Every entry in this file is a machine-learned estimate of what the listed functional would return, not a calculated or measured result. Some random noise has been added.

Using surrogate r2SCAN, we find that the interfacial segregation energy for the C_i defect located at the SiGe(001)/WSi$_{2}$ boundary (remark: an idealized interface) is -2.88 eV.
[surrogate r2SCAN] The segregation energy (dopant energy at the best interface site minus that inside the semiconductor) for Sn occupying one Si site placed at the Ag-on-SiGe(001) interface (remark: an idealized interface) is -0.2 eV.
As for Ta at an interstitial site at the interface that Ge(001) forms with ScB$_{2}$ (relaxed from COD 1510831) (remark: an idealized interface), the best-site segregation energy (interface minus semiconductor interior) with surrogate r2SCAN comes out at -2.3 eV.
For an interface between WGe$_{2}$ and Si(110) containing the W_i defect (remark: an idealized interface), we find the surrogate r2SCAN interfacial segregation energy to be about -1.4 eV.
System: FeGe (FeSi type) on Ge(001) with a single Be atom replacing Ge at the interface (remark: an idealized interface); functional: surrogate r2SCAN; segregation energy (negative when the best interface site is more stable than a site inside the semiconductor): -0.96 eV.
The surrogate r2SCAN result for the best-site segregation energy of an interstitial Co atom at the interface that Ge(001) forms with RhGe (MnP type) (remark: an idealized interface) is -2.22 eV.
Evaluating the segregation energy per atom (most stable interface position minus a position inside the semiconductor) for Pd on Si(001) with an interstitial Ti atom at the interface (remark: an idealized interface) with surrogate r2SCAN gives -1.7 eV.
For reference, the surrogate r2SCAN segregation energy per atom (most stable interface position minus a position inside the semiconductor) for Bi occupying one Si site at the NiAs/SiGe(001) interface (remark: an idealized interface) is -1.20 eV.
System: Mn$_{5}$Ge$_{3}$ on SiGe(110) with substitutional Se at the interface (remark: an idealized interface); functional: surrogate r2SCAN; segregation energy (negative when the best interface site is more stable than a site inside the semiconductor): about -2.4 eV.
